The following values are all machine-learning estimates of the named functional's results, rather than calculations or measurements. Some random noise has been added.

Applied to a single Al vacancy with substitutional Ru on the Al site as its nearest neighbour in zinc-blende AlAs, surrogate HSE06 gives the binding energy (neutral pair relative to its separate neutral parts, positive if bound) as 0.5 eV.
The surrogate HSE06 result for the binding energy (drop in energy from two distant neutral defects to one neutral pair) of Ti at a site normally held by Al and Ti occupying one Al site on neighbouring sites in wurtzite AlN is 0.6 eV.
In this work, the pair dissociation energy (energy needed to split the neutral pair into isolated neutral defects) for a defect pair in hafnon, HfSiO4 with the Sn-on-Hf substitution next to one Mn atom in an interstitial position at the surrogate HSE06 level is about 1.0 eV.
Note on a single Cd vacancy in CdTe (F-43m) after capturing an interstitial Ta atom: binding energy (cost of moving the two defects far apart, all species neutral) with surrogate HSE06 is 3.65 eV.
For Fe at an interstitial site and O on the Se sublattice in adjacent positions in the ZnSe (F-43m) lattice, the surrogate HSE06 neutral complex binding energy is 1.16 eV.
